Estimates, from a fitted model

# ML-estimated formation enthalpy [eV/atom]; ML-estimated highest optical mode frequency [cm⁻¹]
CeHo2InS6: -1.96 340
Sn3Sb2Te6: -0.24 150
TmIn2: -0.51 170
DySe: -2.08 180
Rb2SiAs2NiO7: -1.96 980
TeBr: -0.25 190
K5Y6F23: -4.07 420
Cs10Hg3Cl16: -1.84 250